Surrogate-model predictions

## zinc blende ZnTe, C_i migration, charge state +2
ML-estimated r2SCAN meta-GGA results
migration barrier: 0.75 eV

## tetragonal zirconium(IV) oxide, Hf_i migration, charge state +2
surrogate r2SCAN meta-GGA results
migration barrier: 2.17 eV

## θ-aluminum(III) oxide, Bi_i migration, charge state +3
surrogate r2SCAN meta-GGA results
migration barrier: 1.55 eV

## zinc blende aluminium arsenide, O_i migration, charge state 0
ML-HSE06 hybrid DFT results
migration barrier: 2.34 eV